Estimates, from a fitted model

# ML-estimated bulk modulus K [GPa]; ML-estimated formation energy [eV/atom]
WAsS | 123, -0.48
Rb3Ba3NO6 | 42.5, -1.98
LaS4P12 | 30.3, -0.47
Sr6Pr6Al6SiO26 | 147, -3.55
Co1.7Cd0.04Sn0.96 | 156, -0.05
EuCu2Si1.29Ge0.71 | 89, -0.49
MoS3 | 35.5, -0.64
V5Sn3 | 118, -0.18
Na2Ga2B2O7 | 59, -2.42
NaAsS1.94Te0.06 | 21.1, -0.67
Hf(SO4)2 | 88, -2.14
Ce2.9Sm0.1MnBi5 | 60, -0.80
Ni4Sb2O9 | 186, -1.48
Al3CrTeSe3 | 40.6, -0.78
Ti0.9Nb0.1C0.91 | 245, -0.98
Sc2Ir2O7 | 222, -2.26
cubic CuIn2S4 (Fd-3m, No. 227) | 75, -0.64
Fe2.8Ni1.2N | 170, -0.08
Fe0.01Mg2.99Bi2 | 38.5, -0.32
B2Mo0.16W0.84 (P63/mmc) | 331, -0.36
Ti3Si0.19Ge0.81C2 | 183, -0.91
Mg0.63Fe0.37O | 158, -2.49
CsKCl2 | 17.1, -2.28
Rb(FeSb3)4 | 83, -0.13
HO2Zn | 54, -1.31
CeAl4 | 78, -0.39
orthorhombic Al0.098Mg0.885O2.989Si0.94Zn0.077 (Pnma, No. 62) | 160, -3.17
FePbO3 (R-3c) | 137, -1.41
Ca5Ge2N6 | 102, -0.95
TeGe1.92Sn0.08 | 36.5, -0.08
LuNi12 | 177, -0.17
Hf0.9Nb0.1C0.87 | 237, -1.09